Estimates, from a fitted model

compound | ML-estimated microhardness [HV]
Ir$_{0.79}$Ni$_{0.21}$ = 279
Nb1.91Mn1.09 = 829
Si$_{2}$Cl$_{2}$F = 213
Cr3Cu3Ti10Ga6 = 659
Ti$_{0.49}$Pt$_{0.51}$C (Fm-3m) = 1201
Fe$_{0.9018}$Pd$_{0.1002}$Ni$_{0.993}$Cu$_{0.004}$Co$_{0.002}$ = 209
Ta$_{0.55}$Zr$_{0.45}$C = 2543
YbHfZr = 160